Surrogate-model predictions

Formula, Theory, Remark, Work of separation [J/m²]
cubic PrB6(111) deposited on tetragonal PdHg(101), ML-r2SCAN+rVV10, -, 1.8
cubic Ge(100) deposited on cubic AlAs(100), ML-r2SCAN+rVV10, -, 1.6
tetragonal Zr2Ni(110) deposited on cubic RaF2(111), ML-r2SCAN+rVV10, this method failed a lab check: work of separation, 1
Pb(111) on CaZrO3(001) (orthorhombic perovskite structure), ML-r2SCAN+rVV10, this method failed a lab check: a work of adhesion's change between two substrates, 0.5